Surrogate-model predictions

According to ML-estimated r2SCAN+rVV10, a film of cubic TiN(100) on chalcopyrite AgAlTe2(110) (remark: this method failed a lab check: work of separation) has a work of separation of 0.7 J/m².